Surrogate-model predictions for real and hypothetical materials (not calculations)

When amorphous Zn<sub>55</sub>N<sub>25</sub>B<sub>10</sub>Ga<sub>10</sub> (ρ = 2.261 g/cm³) is calculated with ML-r2SCAN+rVV10 (remark: a learned potential made the glass), the formation energy is -0.1 eV atom⁻¹.
We ran ML-r2SCAN+rVV10 on amorphous Ga78Al22 oxynitride with 71% N (remark: a learned potential made the glass) and found that its formation energy is -1.2 eV atom⁻¹.
When amorphous Co<sub>74</sub>B<sub>16</sub>Fe<sub>10</sub> is calculated with ML-r2SCAN (remark: a learned potential made the glass), the formation energy is 0.0 eV atom⁻¹.
When amorphous 66.7SnO<sub>2</sub>-33.3In<sub>2</sub>O<sub>3</sub> (mol%) is calculated with ML-r2SCAN+rVV10 (remark: a learned potential made the glass), the formation energy is -1.8 eV atom⁻¹.
We ran ML-r2SCAN on amorphous Zr<sub>28</sub>Si<sub>26</sub>Ti<sub>34</sub>Co<sub>12</sub> (remark: a learned potential made the glass) and found that its formation energy is -0.4 eV atom⁻¹.
When amorphous Ge49Si36Lu15 oxide is calculated with ML-r2SCAN+rVV10 (remark: a learned potential made the glass), the formation energy is -2.4 eV atom⁻¹.
When amorphous 35.1B<sub>2</sub>O<sub>3</sub>-55.4SiO<sub>2</sub>-9.5TiO<sub>2</sub> (mol%) is calculated with ML-r2SCAN+rVV10 (remark: a learned potential made the glass), the formation energy is -2.8 eV atom⁻¹.
When amorphous As18Ga16Se26S40 is calculated with ML-r2SCAN+rVV10 (remark: a learned potential made the glass), the formation energy is -0.3 eV atom⁻¹.
We ran ML-r2SCAN+rVV10 on amorphous 47TiO<sub>2</sub>-34ZrO<sub>2</sub>-19MgO (mol%) (remark: a learned potential made the glass) and found that its formation energy is -3.4 eV atom⁻¹.
We ran ML-r2SCAN+rVV10 on amorphous 51Al<sub>2</sub>O<sub>3</sub>-49Y<sub>2</sub>O<sub>3</sub> (mol%) (remark: a learned potential made the glass) and found that its formation energy is -3.6 eV atom⁻¹.
When amorphous W<sub>9</sub>Sb<sub>8</sub>Te<sub>83</sub> is calculated with ML-r2SCAN+rVV10 (remark: a learned potential made the glass), the formation energy is 0.1 eV atom⁻¹.
When amorphous 68.4PbO-31.6Bi<sub>2</sub>O<sub>3</sub> (mol%) is calculated with ML-r2SCAN+rVV10 (remark: a learned potential made the glass), the formation energy is -1.2 eV atom⁻¹.
We ran ML-r2SCAN+rVV10 on amorphous Ge<sub>34</sub>Te<sub>38</sub>Ga<sub>28</sub> (remark: a learned potential made the glass) and found that its formation energy is -0.1 eV atom⁻¹.
We ran ML-r2SCAN+rVV10 on amorphous Bi55Al31Te14 oxide (remark: a learned potential made the glass) and found that its formation energy is -1.9 eV atom⁻¹.
We ran ML-r2SCAN+rVV10 on amorphous Si4As5Se74Te17 (remark: a learned potential made the glass) and found that its formation energy is 0.0 eV atom⁻¹.
When amorphous Ge<sub>12</sub>In<sub>5</sub>S<sub>64</sub>Se<sub>19</sub> is calculated with ML-r2SCAN+rVV10 (remark: a learned potential made the glass), the formation energy is -0.1 eV atom⁻¹.
We ran ML-r2SCAN+rVV10 on amorphous B58Al23Si19 oxide (remark: a learned potential made the glass) and found that its formation energy is -2.7 eV atom⁻¹.
We ran ML-r2SCAN+rVV10 on amorphous Al56Mg26P11Si7 oxide (remark: a learned potential made the glass) and found that its formation energy is -3.1 eV atom⁻¹.
We ran ML-r2SCAN+rVV10 on amorphous Ge<sub>37</sub>Sb<sub>18</sub>Se<sub>45</sub> (remark: a learned potential made the glass) and found that its formation energy is -0.1 eV atom⁻¹.
We ran ML-r2SCAN+rVV10 on amorphous 51ZnO-31CaO-18SnO<sub>2</sub> (mol%) (remark: a learned potential made the glass) and found that its formation energy is -2.1 eV atom⁻¹.
When amorphous Mo<sub>85</sub>B<sub>15</sub> (ρ = 2.219 g/cm³) is calculated with ML-r2SCAN+rVV10 (remark: a learned potential made the glass), the formation energy is 0.3 eV atom⁻¹.
We ran ML-r2SCAN+rVV10 on amorphous Al<sub>0.7</sub>Si<sub>0.25</sub>Y<sub>0.05</sub>O<sub>1.306</sub>N<sub>0.213</sub> (remark: a learned potential made the glass) and found that its formation energy is -2.9 eV atom⁻¹.
We ran ML-r2SCAN+rVV10 on amorphous 87ZnO-8.7In<sub>2</sub>O<sub>3</sub>-4.3SiO<sub>2</sub> (mol%) (remark: a learned potential made the glass) and found that its formation energy is -1.7 eV atom⁻¹.
When amorphous Sb<sub>5</sub>In<sub>61</sub>Se<sub>34</sub> is calculated with ML-r2SCAN+rVV10 (remark: a learned potential made the glass), the formation energy is -0.3 eV atom⁻¹.
When amorphous Zr50La26Hf24 oxide is calculated with ML-r2SCAN+rVV10 (remark: a learned potential made the glass), the formation energy is -3.7 eV atom⁻¹.
We ran ML-r2SCAN+rVV10 on amorphous In<sub>21</sub>Sb<sub>11</sub>S<sub>68</sub> (remark: a learned potential made the glass) and found that its formation energy is -0.3 eV atom⁻¹.
When amorphous 78.8ZrO<sub>2</sub>-21.2P<sub>2</sub>O<sub>5</sub> (mol%) is calculated with ML-r2SCAN+rVV10 (remark: a learned potential made the glass), the formation energy is -3.2 eV atom⁻¹.
When amorphous Si85Fe15 oxide is calculated with ML-r2SCAN+rVV10 (remark: a learned potential made the glass), the formation energy is -2.9 eV atom⁻¹.
We ran ML-r2SCAN on amorphous Ni<sub>56</sub>B<sub>44</sub> (remark: a learned potential made the glass) and found that its formation energy is -0.1 eV atom⁻¹.
When amorphous Si70Ta30 oxide is calculated with ML-r2SCAN+rVV10 (remark: a learned potential made the glass), the formation energy is -3.0 eV atom⁻¹.
We ran ML-r2SCAN on amorphous Cu54B16Ni24Ta6 (remark: a learned potential made the glass) and found that its formation energy is 0.0 eV atom⁻¹.
When amorphous Zn64Se18W15In3 oxide is calculated with ML-r2SCAN+rVV10 (remark: a learned potential made the glass), the formation energy is -1.7 eV atom⁻¹.